Output of a DFT surrogate for possibly hypothetical materials:

formula	symmetry	system	method	remark	(0/-) level relative to the valence band maximum [eV]
tetragonal Cd5SeS4	I-4m2	N dopant on a Cd site (NCd)	ML-DD-RSH-CAM	further charges may be stable	2.08
tetragonal BaGe2As2	P42mc	Pd dopant on an As site (PdAs)	ML-r2SCAN+rVV10 with HSE06 band edges	further charges may be stable	0.22
monoclinic Al3In4Te2As5	P21	Cd dopant on an In site (CdIn)	ML-DD-RSH-CAM	further charges may be stable	0.06
cubic Y2O3	Ia-3	F dopant on an O site (FO)	ML-DD-RSH-CAM	further charges may be stable	6.75
cubic Ga4Sb3As	P-43m	Ge dopant on a Sb site (GeSb)	ML-HSE06	further charges may be stable	0.01
orthorhombic KSrF3	Pnma	F self-interstitial (F_i)	ML-DD-RSH-CAM	further charges may be stable	4.48
monoclinic SrB2S4	P21/c	Li dopant on a Sr site (LiSr)	ML-r2SCAN with HSE06 band edges	further charges may be stable	0.56
tetragonal SnO2	P42/mnm	Mn dopant on a Sn site (MnSn)	ML-PBE0	further charges may be stable	2.64
CdGeAs2	I-42d	Li on Cd's site	ML-r2SCAN+rVV10 with HSE06 band edges	further charges may be stable	0.01
tetragonal Hf3SiO8	I-42m	As dopant on a Hf site (AsHf)	ML-DD-RSH-CAM	further charges may be stable	3.74
monoclinic Re2OCl8	C2/m	Re vacancy (VRe)	ML-HSE06	further charges may be stable	0.85
NaInSb3As	Pnma	Cu on Sb's site	ML-HSE06	further charges may be stable	0.15
monoclinic ZnTi2O4F2	C2	C dopant on an O site (CO)	ML-DD-RSH-CAM	further charges may be stable	4.02
LaBi7O12	C2/c	O vacancy	ML-DD-RSH-CAM	further charges may be stable	3.50
orthorhombic GaCrSe3	Pnma	antisite Se on the Cr sublattice (SeCr)	ML-r2SCAN with HSE06 band edges	further charges may be stable	1.13
Hf3O3N2	Cm	Cl on O's site	ML-r2SCAN with HSE06 band edges	further charges may be stable	3.87
orthorhombic BaTi4O9	Pmmn	Cr dopant on a Ti site (CrTi)	ML-HSE06	further charges may be stable	2.20
tetragonal Ag2InAlTe4	I-4	In vacancy (VIn)	ML-HSE06	further charges may be stable	0.33
MgCd3Se4	P-43m	Li on Cd's site	ML-r2SCAN+rVV10 with HSE06 band edges	further charges may be stable	0.32
monoclinic LuGeSe3	P21/c	Se vacancy (VSe)	ML-r2SCAN with HSE06 band edges	further charges may be stable	1.80
B1 AlN	-	Mg dopant on an Al site (MgAl)	ML-HSE06	further charges may be stable	0.00
tetragonal CaCuSeF	P4/nmm	Se vacancy (VSe)	ML-r2SCAN with HSE06 band edges	further charges may be stable	2.35
orthorhombic ZnSnP14	Pnma	Ge dopant on a P site (GeP)	ML-HSE06	further charges may be stable	0.55
LaV2O6(BrO3)	Pbcm	V on La's site	ML-DD-RSH-CAM	further charges may be stable	2.64
cubic K3Sb	Fm-3m	antisite Sb on the K sublattice (SbK)	ML-r2SCAN with HSE06 band edges	further charges may be stable	1.28
monoclinic Cu2HfTe2Se	C2/m	Nb dopant on a Hf site (NbHf)	ML-HSE06	further charges may be stable	0.78
orthorhombic CsNaTe	Pnma	P dopant on a Te site (PTe)	ML-HSE06	further charges may be stable	1.54
orthorhombic Lu3AlO6	Cmc21	Cl dopant on an O site (ClO)	ML-r2SCAN with HSE06 band edges	further charges may be stable	5.37
cubic ZnMg3S4	P-43m	Li dopant on a Mg site (LiMg)	ML-HSE06	further charges may be stable	0.79
orthorhombic Mg2HgSe3	Imm2	Li dopant on a Mg site (LiMg)	ML-HSE06	further charges may be stable	0.34
KCa4(BO3)3	Ama2	O vacancy	ML-HSE06	further charges may be stable	5.94
Zn2MnSe3	Cc	Se vacancy	ML-HSE06	further charges may be stable	2.31